Predictions of a model fitted to DFT for known or invented materials.

Task: estimate the ML-HSE06 result for H26C32N8O5 in P2/c.
Answer: estimated band gap 2.52 eV

Task: estimate the ML-HSE06 result for Cs3Sb3PO9F5 in P21212, no. 18.
Answer: estimated band gap 4.31 eV

Q: What does ML-HSE06 give for SrZr4(PO4)6 in R-3?
A: The estimated band gap is 6.48 eV.

Q: What does an ML model of an optimally tuned hybrid with spin-orbit coupling give for W4B4Te11S in P-3m1, no. 164?
A: The estimated band gap is 1.06 eV.

Task: estimate the ML-HSE06 result for CrAgNa2Se4 in I-4, no. 82.
Answer: estimated band gap 0.07 eV

Q: What does ML-HSE06 give for VPbRbS4 in P21/m, no. 11?
A: The estimated band gap is 2.39 eV.

Task: estimate the ML-HSE06 result for SnBeNa2Te4 in I-4, no. 82.
Answer: estimated band gap 1.80 eV

Q: What does ML-HSE06 give for ZrSc3N in R3m, no. 160?
A: The estimated band gap is 0.00 eV.